- Sr$_2$AuP (space group Cc, no. 9): ML-HSE06 predicted E$_g$^dir (with SOC) 1.1 eV
- Rb$_2$CdSiTe$_4$ (space group P$\bar{3}$, no. 147): ML-HSE06 predicted E$_g$^dir (with SOC) 2.1 eV